Machine-learning estimates, not calculations

At the ML-estimated r²SCAN+rVV10 level, a film of anti-ThCr2Si2-type Gd2BiO2 (103) on orthorhombic Ti6Ge5 (011) shows a work of separation of 2.26 J m⁻². At the ML-estimated r²SCAN+rVV10 level, Pm-3m Fe4N(100) on F-43m InAs(100) (remark: this method failed a lab check: work of separation) shows a work of separation of 2.8 J m⁻². At the ML-estimated r²SCAN+rVV10 level, a film of cubic LaSb (100) on rhombohedral YOF (0001) (remark: this method failed a lab check: work of separation) shows a work of separation of 0.43 J m⁻². At the ML-estimated r²SCAN+rVV10 level, a film of tetragonal V3B2 (100) on CsCl-type TbZn (110) shows a work of separation of 3.52 J m⁻². At the ML-estimated r²SCAN+rVV10 level, a film of hexagonal Ti (10-11) on tetragonal WSi2 (001) shows a work of separation of 4.57 J m⁻². According to ML-estimated r²SCAN+rVV10, a film of tetragonal CdSnAs2 (100) on PbFCl-type BaHCl (001) has a work of separation of 0.28 J m⁻². At the ML-estimated r²SCAN+rVV10 level, Pnma Nb2C(100) on Pnma MoGe2(001) shows a work of separation of 3.67 J m⁻². At the ML-estimated r²SCAN+rVV10 level, a film of hexagonal Na3Sb (10-10) on monoclinic HfSe3 (001) shows a work of separation of 0.47 J m⁻². According to ML-estimated r²SCAN+rVV10, a film of tetragonal Zr3Te (101) on hexagonal Hf (0001) has a work of separation of 3.07 J m⁻². At the ML-estimated r²SCAN+rVV10 level, a film of trigonal GeO2 (10-10) on rhombohedral AlF3 (10-11) shows a work of separation of 1.88 J m⁻². According to ML-estimated r²SCAN+rVV10, Fm-3m MgO(100) on R-3m Sb2Te2Se(0001) has a work of separation of 0.29 J m⁻². According to ML-estimated r²SCAN+rVV10, I4/mmm WSi2(001) on F-43m InSb(110) (remark: this method failed a lab check: work of separation) has a work of separation of 1.34 J m⁻². According to ML-estimated r²SCAN+rVV10, a film of α-Pa (110) on tetragonal Zr3Te (101) has a work of separation of 2.91 J m⁻². At the ML-estimated r²SCAN+rVV10 level, I4/mmm MoSi2(101) on Pnma PtSi(100) shows a work of separation of 3.18 J m⁻². At the ML-estimated r²SCAN+rVV10 level, a film of orthorhombic PdGe (101) on tetragonal CdSiAs2 (110) (remark: this method failed a lab check: work of separation) shows a work of separation of 1.44 J m⁻². At the ML-estimated r²SCAN+rVV10 level, a film of trigonal Ta2C (0001) on tetragonal ZrS (001) shows a work of separation of 2.52 J m⁻². At the ML-estimated r²SCAN+rVV10 level, a film of tetragonal Nb3B2 (110) on cubic Ca (110) shows a work of separation of 2.4 J m⁻². According to ML-estimated r²SCAN+rVV10, a film of tetragonal NbPd3 (101) on bcc V (110) has a work of separation of 4.48 J m⁻². According to ML-estimated r²SCAN+rVV10, a film of cubic YPt3 (111) on tetragonal Pt3Ge (101) has a work of separation of 3.41 J m⁻². According to ML-estimated r²SCAN+rVV10, the Mg (0001)/W2C (111) (ζ-Fe2N structure) interface (remark: this method has passed no lab check, and failed one on pairs that react) has a work of separation of 2.48 J m⁻². According to ML-estimated r²SCAN+rVV10, a film of α2-Ti3Al (0001) on cubic ZnSe (110) (remark: this method failed a lab check: work of separation) has a work of separation of 2.06 J m⁻². At the ML-estimated r²SCAN+rVV10 level, a film of fcc Pt (111) on cubic CoAl (110) shows a work of separation of 4.54 J m⁻². According to ML-estimated r²SCAN+rVV10, a film of cubic Sc3InN (100) on tetragonal NbP (101) has a work of separation of 3.21 J m⁻². According to ML-estimated r²SCAN+rVV10, a film of monoclinic ZrSe3 (001) on perovskite CaSnO3 (010) has a work of separation of 0.42 J m⁻².